- Pnnm OsP2(010) on P41212 SiO2(101): ML-r²SCAN+rVV10 (remark: this method failed a lab check) ideal work of separation (W_sep) 1.9 J/m^2
- Pt2B (10-10)/Ca3AsN (110) interface: ML-r²SCAN+rVV10 (remark: this method failed a lab check) ideal work of separation (W_sep) 2.1 J/m^2
- Cu2GeTe3 (101)/Zn (0001) interface, fit 2: ML-r²SCAN+rVV10 (remark: this method failed a lab check) ideal work of separation (W_sep) 0.8 J/m^2
- HfW2 (100)/ZrOS (100) interface: ML-r²SCAN+rVV10 (remark: this method failed a lab check) ideal work of separation (W_sep) 3.6 J/m^2